Surrogate-model predictions

We ran ML-estimated HSE06 on Naᵢ–La(Hf) in monoclinic hafnia in P2₁/c and found that its pairing energy (La(Hf)′ + Naᵢ• → (La(Hf)-Naᵢ)×, energy cost of separating the pair) is 0.37 eV.
We ran estimated HSE06 on N on O's site next to P on Al's site in alpha-Al2O3 in R-3c (remark: shallow levels aren't counted) and found that its transition level ε(−/+) measured from the VBM is 5.51 eV.